crystal & space group & functional & ε″ (interband, 1.5 eV) \\
\hline
Ir$_2$Si$_3$ & C2/m & ML-r2SCAN meta-GGA & 12.8 \\